Surrogate-model predictions for real and hypothetical materials

crystal, space group, system, theory, remark, result
triclinic Zn(CH₄N₂S)₂(SCN)₂·2H₂O, "P1̄, triclinic", -, ML-r²SCAN+rVV10, without LO-TO splitting, highest-frequency Γ mode without LO–TO splitting 3690 cm^-1
orthorhombic Nb₂RuCo₃ intermetallic, "Cmmm, orthorhombic", (131) facet, ML-RPBE, -, CO adsorption energy (RPBE) -1.90 eV
glassy Hf₀.₈₆Ta₀.₀₉Ti₀.₀₅O₂.₀₄₅, -, -, ML-r²SCAN+rVV10, a learned potential made the glass, Young's modulus E 145 GPa
Bi₂Al₄O₉(100) on HfGeTe₄(010), -, -, ML-r²SCAN+rVV10 with HSE06 band edges, -, ΔEv (Bi₂Al₄O₉ relative to HfGeTe₄) -1.44 eV